According to ML-r²SCAN with HSE06 band edges, tin incorporated on the indium sublattice (Sn_In) in In1 O3 Sc1 in R-3 (at the allowed chemical potentials that minimize its formation energy) (remark: further charges may be stable) has a formation energy with the Fermi level at midgap of -0.84 eV.
At the ML-r²SCAN with HSE06 band edges level, platinum incorporated on the iron sublattice (Pt_Fe) in Cu2 Fe1 Ga3 O8 in C2/m (at the allowed chemical potentials that minimize its formation energy) (remark: further charges may be stable) shows a formation energy with the Fermi level at midgap of 0.93 eV.
At the ML-r²SCAN with HSE06 band edges level, F vacancy in Bi3O4F in P21/c (in the growth that favours it most) (remark: further charges may be stable) shows a formation energy with the Fermi level at midgap of -0.03 eV.
According to ML-r²SCAN+rVV10 with HSE06 band edges, a scandium interstitial (Sc_i) in Sc1 Te3 Tl1 in Pnma (at the allowed chemical potentials that minimize its formation energy) (remark: further charges may be stable) has a formation energy with the Fermi level at midgap of 1.93 eV.
According to ML-r²SCAN+rVV10 with HSE06 band edges, Be vacancy in Na2BeGeAs2 in P3m1 (in the growth that favours it most) (remark: further charges may be stable) has a formation energy with the Fermi level at midgap of 0.14 eV.
At the ML model of the study of a defect (r²SCAN, against HSE06's band edges) level, silicon incorporated on the gallium sublattice (Si_Ga) in Ga1 P1 S1 Zn1 in R3m (remark: further charges may be stable) shows a defect formation energy for a midgap Fermi level, minimized over the allowed atomic chemical potentials of 0.22 eV.
At the ML model of the study of a defect (r²SCAN+rVV10, against HSE06's band edges, with one trapped carrier's self-interaction removed) level, scandium incorporated on the hafnium sublattice (Sc_Hf) in Hf2 O5 Sn1 in P21/c (remark: further charges may be stable) shows a defect formation energy for a midgap Fermi level, minimized over the allowed atomic chemical potentials of 0.46 eV.
According to ML-r²SCAN with HSE06 band edges, fluorine incorporated on the tellurium sublattice (F_Te) in Bi3 Ga1 Te6 in P-1 (at the allowed chemical potentials that minimize its formation energy) (remark: further charges may be stable) has a formation energy with the Fermi level at midgap of 0.80 eV.
At the ML-r²SCAN with HSE06 band edges level, a lutetium interstitial (Lu_i) in Lu1 Nb1 O4 in P2/c (at the allowed chemical potentials that minimize its formation energy) (remark: further charges may be stable) shows a formation energy with the Fermi level at midgap of 1.92 eV.
At the ML-r²SCAN+rVV10 with HSE06 band edges level, Se on O's site in Ge2SeO in Pmc21 (in the growth that favours it most) (remark: further charges may be stable) shows a formation energy with the Fermi level at midgap of 0.60 eV.
At the ML model of the study of a defect (r²SCAN, against HSE06's band edges) level, interstitial H in Cd4SeS3 in Pmn21 (remark: further charges may be stable) shows a defect formation energy for a midgap Fermi level, minimized over the allowed atomic chemical potentials of 1.20 eV.
At the ML-r²SCAN with HSE06 band edges level, interstitial selenium (Se_i) in half-Heusler DyPtSb (at the allowed chemical potentials that minimize its formation energy) (remark: further charges may be stable) shows a formation energy with the Fermi level at midgap of 2.95 eV.
At the ML-r²SCAN with HSE06 band edges level, silicon incorporated on the gallium sublattice (Si_Ga) in Ag1 Ga1 Se4 Zn2 in I-42m (at the allowed chemical potentials that minimize its formation energy) (remark: further charges may be stable) shows a formation energy with the Fermi level at midgap of 0.37 eV.
According to ML-r²SCAN with HSE06 band edges, Pd on Ti's site in HfTi6PbO16 in R32 (in the growth that favours it most) (remark: further charges may be stable) has a formation energy with the Fermi level at midgap of 0.64 eV.
At the ML model of the study of a defect (r²SCAN+rVV10, against HSE06's band edges, with one trapped carrier's self-interaction removed) level, lanthanum incorporated on the calcium sublattice (La_Ca) in Be1 Ca2 Te3 in Cc (remark: further charges may be stable) shows a defect formation energy for a midgap Fermi level, minimized over the allowed atomic chemical potentials of 0.38 eV.
At the ML-r²SCAN with HSE06 band edges level, aluminum incorporated on the zinc sublattice (Al_Zn) in Ag2 Ge2 P10 Si2 Th1 Zn4 in I-4 (at the allowed chemical potentials that minimize its formation energy) (remark: further charges may be stable) shows a formation energy with the Fermi level at midgap of 0.40 eV.
According to ML-r²SCAN with HSE06 band edges, interstitial hydrogen (H_i) in Cd1 La2 Na2 O12 Sr1 Te2 in P1 (at the allowed chemical potentials that minimize its formation energy) (remark: further charges may be stable) has a formation energy with the Fermi level at midgap of 0.35 eV.
At the ML-r²SCAN with HSE06 band edges level, promethium incorporated on the indium sublattice (Pm_In) in In2 O3 in R-3c (at the allowed chemical potentials that minimize its formation energy) (remark: further charges may be stable) shows a formation energy with the Fermi level at midgap of 0.67 eV.
According to an ML model of the study of a defect (r²SCAN, against HSE06's band edges), lead incorporated on the thallium sublattice (Pb_Tl) in Cd3 Co4 S4 Se7 Tl4 in P2 (remark: further charges may be stable) has a defect formation energy for a midgap Fermi level, minimized over the allowed atomic chemical potentials of 0.42 eV.
At the ML-r²SCAN with HSE06 band edges level, antisite barium on the magnesium sublattice (Ba_Mg) in Ba1 Mg1 Mn1 S3 in Cmcm (at the allowed chemical potentials that minimize its formation energy) (remark: further charges may be stable) shows a formation energy with the Fermi level at midgap of 1.82 eV.
According to ML-r²SCAN with HSE06 band edges, Co on In's site in SrIn2O4 in Pnma (in the growth that favours it most) (remark: further charges may be stable) has a formation energy with the Fermi level at midgap of 0.90 eV.
At the ML-r²SCAN with HSE06 band edges level, Cl on O's site in BiTeO4 in C2 (in the growth that favours it most) (remark: further charges may be stable) shows a formation energy with the Fermi level at midgap of 1.71 eV.
At the ML-r²SCAN with HSE06 band edges level, a nitrogen interstitial (N_i) in B1 N3 Sr3 in P4/mmm (at the allowed chemical potentials that minimize its formation energy) (remark: further charges may be stable) shows a formation energy with the Fermi level at midgap of 1.47 eV.
According to ML-r²SCAN with HSE06 band edges, a missing oxygen atom (V_O) in O32 Si8 Sn1 Zn15 in P1 (at the allowed chemical potentials that minimize its formation energy) (remark: further charges may be stable) has a formation energy with the Fermi level at midgap of 1.78 eV.